Estimates only: a machine-learned model predicted what each named method would give, and no value below is a calculation or measurement. Some random noise has been added.

Our surrogate HSE06 estimate of the binding energy (neutral pair relative to its separate neutral parts, positive if bound) for the P_N substitutional defect as a nearest neighbour of an interstitial O atom in AlN is 1.68 eV.
If you need the neutral complex binding energy for an extra O atom between lattice sites paired with a single C atom replacing O at nearest-neighbour distance in TiO2 (P42/mnm), surrogate HSE06 gives about 3.75 eV.
For a system consisting of Ti occupying one Al site with the Mo_i defect as its nearest neighbour in α-Al2O3, the surrogate HSE06 defect binding energy (pair and separate parts all uncharged, positive means bound) is 2.6 eV.
Surrogate HSE06 puts the binding energy (drop in energy from two distant neutral defects to one neutral pair) for F on the S sublattice and O occupying one S site side by side in ZnS (F-43m) at about 0.8 eV.
Surrogate HSE06 puts the binding energy (separated minus paired, all defects neutral) for the nearest-neighbour configuration of Cu at an interstitial site and the S_i defect in β-Ga2O3 at 1.9 eV.
With the surrogate HSE06 functional, the neutral-pair binding energy for one Pd atom in place of a host In atom adjacent to interstitial Ta in zinc-blende InP works out to about 2.1 eV.
Checked the surrogate HSE06 neutral binding energy (referenced to the two isolated neutral defects, positive if pairing is favoured) for a defect pair in GaAs (F-43m) with O substituting for As next to a single Cu interstitial and got 0.8 eV.
Checked the surrogate HSE06 neutral complex binding energy for one Ru atom in an interstitial position and Ge substituting for Ga side by side in GaSb (F-43m) and got 0.68 eV.
